# Predictions of a model fitted to DFT for possibly hypothetical materials (not simulated directly)

Compound; Symmetry; Case; Theory; Result
Eu2HoTaO6; P21/c; at 300 K; ML-r²SCAN; isotopically pure lattice thermal conductivity 3.7 W/(m K)
monoclinic SrAc₂SiO₆; P2/m; temperature: 300; ML-r²SCAN; mean lattice thermal conductivity with one isotope of each element at 300 K by the Boltzmann equation in r2SCAN 1.68 W/(m K)
CsCuThSeS2; Cmcm; temperature: 300; ML-r²SCAN; mean lattice thermal conductivity with one isotope of each element at 300 K by the Boltzmann equation in r2SCAN 1.79 W/(m K)
MnSc2Se3S; Cm; at 300 K; ML-r²SCAN; isotopically pure lattice thermal conductivity 2.50 W/(m K)
orthorhombic Pr₉Ta₁₅As₂O₄₁; Cmm2; at T = 300 K; ML-r²SCAN; isotopically pure lattice thermal conductivity 3.9 W/(m K)
Mg2IrO4; Cmmm; at 300 K; ML-r²SCAN; isotopically pure lattice thermal conductivity 11.8 W/(m K)
monoclinic Ra₂Ti₄O₉F₂; C2/m; at T = 300 K; ML-r²SCAN; isotopically pure lattice thermal conductivity 3.05 W/(m K)
ZnCd2In2Ga4Ge3As12; Pm; -; ML-r²SCAN; mean lattice thermal conductivity with one isotope of each element at 300 K by the Boltzmann equation in r2SCAN 9.2 W/(m K)
monoclinic Ag₂Al₂TeS₃; C2; at T = 300 K; ML-r²SCAN; isotopically pure lattice thermal conductivity 0.80 W/(m K)
CaZnTeO; I-42m; -; ML-r²SCAN; mean lattice thermal conductivity with one isotope of each element at 300 K by the Boltzmann equation in r2SCAN 3.3 W/(m K)
orthorhombic silicon dicarbodiimide; Pca2₁; at T = 300 K; ML-r²SCAN; isotopically pure lattice thermal conductivity 4.4 W/(m K)
Cs4Ca3I10; I4/mmm; at 300 K; ML-r²SCAN+rVV10; isotopically pure lattice thermal conductivity 0.33 W/(m K)
hexagonal CaLa₃BiCl₆F₈; P6₃/mmc; at T = 300 K; ML-r²SCAN; isotopically pure lattice thermal conductivity 1.27 W/(m K)
Ca16Mg7MoBi16; P1; temperature: 300; ML-r²SCAN+rVV10; mean lattice thermal conductivity with one isotope of each element at 300 K by the Boltzmann equation in r2SCAN 0.98 W/(m K)
RbTlIn2SO3; P21; temperature: 300; ML-r²SCAN+rVV10; mean lattice thermal conductivity with one isotope of each element at 300 K by the Boltzmann equation in r2SCAN 0.89 W/(m K)
tetragonal Gd₂Te₄SO₁₄; P4₃22; at T = 300 K; ML-r²SCAN; isotopically pure lattice thermal conductivity 1.19 W/(m K)
hexagonal SrAgAs; P6₃/mmc; at T = 300 K; ML-r²SCAN; isotopically pure lattice thermal conductivity 2.46 W/(m K)
monoclinic SrYScTe₄; P2/m; -; ML-r²SCAN; mean lattice thermal conductivity with one isotope of each element at 300 K by the Boltzmann equation in r2SCAN 2.91 W/(m K)
orthorhombic Sn₂SiO₆; Pnnm; temperature: 300; ML-r²SCAN; mean lattice thermal conductivity with one isotope of each element at 300 K by the Boltzmann equation in r2SCAN 20.6 W/(m K)
monoclinic ZrPSi₂O₇; C2; at T = 300 K; ML-r²SCAN+U; isotopically pure lattice thermal conductivity 4.1 W/(m K)
K2Te2O5; R3m; at 300 K; ML-r²SCAN; isotopically pure lattice thermal conductivity 0.81 W/(m K)
HfZrO4; P-1; at 300 K; ML-r²SCAN; isotopically pure lattice thermal conductivity 9.7 W/(m K)
tetragonal LiZnGaGeP₂Te₂; P4̄2₁m; -; ML-r²SCAN; mean lattice thermal conductivity with one isotope of each element at 300 K by the Boltzmann equation in r2SCAN 12.5 W/(m K)
orthorhombic WSeO; Pnnm; -; ML-r²SCAN+D4; mean lattice thermal conductivity with one isotope of each element at 300 K by the Boltzmann equation in r2SCAN 49 W/(m K)